| Formula | Space group | Theory | low-frequency dielectric constant |
|---|---|---|---|
| Bi1 Mg2 O6 V1 | C2/m | ML-r2SCAN | 12.1 |